These calculated values have been blurred a little, so none is exact.

Based on approximate HSE06 with spin–orbit coupling, the hole barrier from the first layer into the second for the interface of Al₀.₈₇₅In₀.₁₂₅P with AlAs (substrate: GaAs(110)) is estimated at -0.1 eV.
For In0.4375Ga0.5625Sb/In0.75Ga0.25As0.25Sb0.75 on In0.4375Ga0.5625Sb(001), approximate HSE06 with spin–orbit coupling gives the hole barrier from the first layer into the second as 0.04 eV.
The approximate HSE06 with spin–orbit coupling data give the hole barrier from the first layer into the second for the interface of ZnSe₀.₉₃₇₅S₀.₀₆₂₅ with MgS (substrate: GaAs(110)) as 1.71 eV.
The approximate HSE06 with spin–orbit coupling data give the hole barrier from the first layer into the second for the interface of In₀.₃₁₂₅Al₀.₆₈₇₅As₀.₉₃₇₅P₀.₀₆₂₅ with InP (substrate: InP(001)) as about 0.13 eV.
With the approximate HSE06 with spin–orbit coupling functional, the hole barrier from the first layer into the second for the interface of GaAs with Al₀.₇₅Ga₀.₂₅As₀.₅₆₂₅P₀.₄₃₇₅ (substrate: GaAs(001)) works out to about 0.49 eV.
Approximate HSE06 with spin–orbit coupling predicts the hole barrier from the first layer into the second for the interface of In₀.₈₇₅Al₀.₁₂₅As₀.₈₁₂₅Sb₀.₁₈₇₅ with In₀.₃₁₂₅Al₀.₆₈₇₅As₀.₅Sb₀.₅ (substrate: GaSb(001)) to be -0.06 eV.
Note on the interface of InP₀.₃₇₅As₀.₆₂₅ with Al₀.₆₂₅Ga₀.₃₇₅P₀.₂₅Sb₀.₇₅ (substrate: InAs₀.₆₂₅P₀.₃₇₅(110)): hole barrier from the first layer into the second with approximate HSE06 with spin–orbit coupling is about -0.5 eV.
For reference, the approximate HSE06 with spin–orbit coupling hole barrier from the first layer into the second for the interface of In₀.₈₇₅Ga₀.₁₂₅P₀.₆₈₇₅Sb₀.₃₁₂₅ with In₀.₅₆₂₅Ga₀.₄₃₇₅As₀.₇₅Sb₀.₂₅ (substrate: GaSb(001)) is 0.16 eV.
Approximate HSE06 with spin–orbit coupling puts the hole barrier from the first layer into the second for the interface of InAs with Ga₀.₄₃₇₅Al₀.₅₆₂₅Sb (substrate: InAs(001)) at -0.19 eV.
Method: approximate HSE06 with spin–orbit coupling; property: hole barrier from the first layer into the second; structure: Si0.96875Sn0.03125/Si0.46875Ge0.53125 on Si(001); value: about -0.44 eV.
The entry for the interface of MgS with Ge₀.₉₀₆₂₅Si₀.₀₉₃₇₅ (substrate: GaAs(110)) records the approximate HSE06 with spin–orbit coupling hole barrier from the first layer into the second as about -3.2 eV.
Estimated hole barrier from the first layer into the second for the interface of In₀.₄₃₇₅Al₀.₃₁₂₅Ga₀.₂₅As with GaSb₀.₄₃₇₅As₀.₅₆₂₅ (substrate: InP(001)) (approximate HSE06 with spin–orbit coupling): about -0.36 eV.
